## rhombohedral La2MgP in R-3m, rhombohedral
ML-r²SCAN+rVV10 results
estimated band gap: 0.00 eV

## tetragonal RbK3Na2I6 in P4/n, tetragonal
ML-r²SCAN+rVV10 results
effective mass of a hole (m*h): 2.72 mₑ

## orthorhombic Y8Zn12In36Cu5Ir15 in Cmmm, orthorhombic
ML-DFT-r2SCAN results
shear modulus G: 46.9 GPa

## CoSi2(111) contact to single-layer WSSe (Se side down)
ML-r²SCAN+rVV10 with HSE06 band edges results
remark: this method failed a lab check
Schottky barrier to the conduction band: 1.68 eV